amorphous hafnium lanthanum silicon oxynitride (La/(Hf+La+Si) = 0.13, Si/(Hf+La+Si) = 0.1, N/(N+O) = 0.41) by ML-r²SCAN+rVV10 (remark: a learned potential made the glass) => mass density 8.79 g/cc
Fe₀.₇₅Co₀.₀₉Mo₀.₀₆B₀.₁ metallic glass by ML-r2SCAN meta-GGA (remark: a learned potential made the glass) => mass density 7.82 g/cc